## Rb2WOBr5 (I4mm)
ML-r2SCAN+U+rVV10 results
predicted lowest direct bandgap: 1.92 eV